Estimates, from a fitted model

For each compound: ML-estimated bulk modulus [GPa]; ML-estimated polycrystalline Young's modulus [GPa]; ML-estimated room-temperature thermal conductivity [W m⁻¹ K⁻¹]; ML-estimated point of fusion [K]
RbNa3GdBO5 = 62, 70, 1.42, 1319
VFe0.864Ru0.036Sb = 114, 147, 10.2, 1528
Hf2AlAs [P6_3/mmc] = 132, 180, 18.6, 2211
GeGa2Se4 = 32.1, 46.9, 1.46, 1035
Cr2Se3O12 = 53, 92, 5.1, 1115
MnCdO2 = 144, 135, 4.92, 1729
Si2As2O7 = 25.8, 56, 4.01, 868
Ce9O5Os5 = 108, 97, 2.07, 1845
InNNbTi = 171, 231, 15.7, 1977
Sr2GeO4 = 88, 109, 2.61, 2056
Ca3MoNb0.15Ta0.85O8.5 = 93, 127, 1.43, 1776
Zr3GeC2 = 177, 282, 27.0, 2665
V0.6Fe0.4 = 205, 228, 16.6, 1721
Hf3AlC = 143, 233, 20.0, 2389
HoMo2 [Fd-3m] = 151, 127, 23.6, 2102
Cu2SiO4 = 96, 143, 5.4, 1477
Cd0.89Cu0.11O = 137, 105, 4.19, 1415
I2O7 = 28.2, 58, 5.6, 465
Ca3Mg2Al2H4O10 = 86, 130, 3.66, 1415
Ni0.31Fe0.69O = 160, 158, 6.5, 1777
TmSCl = 30.7, 48.1, 3.57, 1577
Y5Si0.61Ge2.39 = 75, 130, 1.56, 2168
Ti3Si0.51Ge0.49C2 = 172, 318, 31.1, 2448
Zr6N5 = 216, 318, 22.7, 2783
Al0.11Fe0.89O2H = 136, 166, 6.1, 1188
AlAu0.2Fe0.8 = 158, 216, 14.1, 1478
NdLu5 = 45.0, 64, 11.3, 1653
HoGeCu2 = 104, 131, 22.3, 1464
DyNdS = 67, 88, 8.7, 1920
Hf6FeSiC4 = 197, 304, 9.0, 2829
Zn0.89Fe0.11Se [F-43m] = 62, 70, 3.76, 1485
Mo2AsC = 247, 320, 25.8, 1993